Surrogate-model predictions

* trigonal CaZn₂As₂(10-11)/monoclinic Zn₂V₂O₇(111) interface: estimated r²SCAN+rVV10 work of separation (WoS) 0.94 J/m²
* cubic Ni(111)/rhombohedral NiS(11-20) interface: estimated r²SCAN+rVV10 work of separation (WoS) 2.64 J/m²
* cubic TaC(100)/rhombohedral Ti₅Al₂C₃(0001) interface: estimated r²SCAN+rVV10 work of separation (WoS) 3.86 J/m²
* monoclinic Cu₂SiS₃(010)/rhombohedral Sb₂Te₃(0001) interface: estimated r²SCAN+rVV10 work of separation (WoS) 0.28 J/m²